Machine-learning estimates:

Zr4BN2 (space group C2/m), (31-1) surface by an ML model of the study of adsorption in HSE06+D4 (starting from r2SCAN's structures) -> hydrogen adsorption energy E_ads at the HSE06-D4 level -1.27 eV
In3FeCu8B4O16 (space group P21), (10-1) surface plane by ML-RPBE -> RPBE E_ad(CO) -0.79 eV
Y16LuS8 (space group P4mm), (110) surface plane by an ML model of the study of adsorption in HSE06+D4 (starting from r2SCAN's structures) -> fluorine adsorption energy E_ads at the HSE06-D4 level -3.29 eV
Ba8Pd2PtAu (space group P2/m), (20-1) surface by ML-RPBE -> RPBE-calculated chlorine adsorption energy ΔE_Cl* -2.70 eV
Ag2ZnGeSeS3 (space group Cm), (010) surface plane by ML-RPBE -> RPBE E_ad(CO) -0.31 eV
Sr2Ag4Ga3Sn (space group P-4m2), (112) surface by ML-BEEF-vdW, on RPBE's structures -> BEEF-vdW oxygen adsorption energy E_ads -0.76 eV
Zr12ZnIn3 (space group P4/mmm), (001) surface plane by ML-RPBE -> RPBE E_ad(OH) -1.95 eV
C5H8O5Zn (space group P21/c), (011) surface plane by an ML model of the study of adsorption in HSE06 (starting from r2SCAN's structures) -> hybrid-DFT (HSE06) adsorption energy for *H 0.97 eV
Ta8Ti4In3Mo6Ir2 (space group Amm2), (100) surface plane by an ML model of the study of adsorption in HSE06 (starting from r2SCAN's structures) -> hybrid-DFT (HSE06) adsorption energy for *O -2.25 eV
Eu2Pd2In (space group C2/c), (100) surface by an ML model of the study of adsorption in HSE06+D4 (starting from r2SCAN's structures) -> hydrogen adsorption energy E_ads at the HSE06-D4 level -0.52 eV
VRu2C2 (space group Cmcm), (130) surface plane by ML-DFT (r2SCAN) -> ΔE_O* (r2SCAN) -0.66 eV
TmLaBi2 (space group I41/amd), (001) surface plane by ML-RPBE -> RPBE-calculated oxygen adsorption energy ΔE_O* -0.35 eV
CaSnO3 (space group R-3), (0001) surface plane by an ML model of the study of adsorption in HSE06+D4 (starting from r2SCAN's structures) -> ΔE_ads(OH) at the HSE06-D4 level 2.17 eV
Ca3Sc2Ge3O12 (space group Ia-3d), (310) surface plane by an ML model of the study of adsorption in HSE06+D4 (starting from r2SCAN's structures) -> hydrogen adsorption energy E_ads at the HSE06-D4 level -0.80 eV
ScZrAsP (space group P4/mmm), (001) surface plane by ML-RPBE -> RPBE E_ad(COOH) -0.14 eV
Sc5Zn3Sn3Ge3Pt15 (space group Pmn21), (010) surface plane by ML-RPBE -> RPBE-calculated hydrogen adsorption energy ΔE_H* -0.31 eV
Cd15NiTe15 (space group Pc), (100) surface plane by an ML model of the study of adsorption in HSE06 (starting from r2SCAN's structures) -> hybrid-DFT (HSE06) adsorption energy for *O 2.06 eV
HfCr6Al5 (space group Immm), (001) surface plane by an ML model of the study of adsorption in HSE06 (starting from r2SCAN's structures) -> hybrid-DFT (HSE06) adsorption energy for *H -0.72 eV
Pd5Zn3 (space group P4332), (310) surface plane by ML-DFT (r2SCAN) -> ΔE_O* (r2SCAN) 0.80 eV
Ni3Pd20Si6 (space group Fm-3m), (111) surface plane by an ML model of the study of adsorption in HSE06 (starting from r2SCAN's structures) -> hybrid-DFT (HSE06) adsorption energy for *S -1.36 eV
TaV2As2PSe3 (space group C2), (20-1) surface plane by ML-RPBE -> RPBE-calculated sulfur adsorption energy ΔE_S* 0.13 eV
V2CuSb3 (space group P-4m2), (104) surface by ML-RPBE -> RPBE E_ad(CO) -1.29 eV
LiBaP (space group P63/mmc), (10-10) surface plane by an ML model of the study of adsorption in HSE06 (starting from r2SCAN's structures) -> hybrid-DFT (HSE06) adsorption energy for *C 4.04 eV
BeAl2Se4 (space group Fd-3m), (111) surface plane by ML-RPBE -> RPBE-calculated hydrogen adsorption energy ΔE_H* 0.18 eV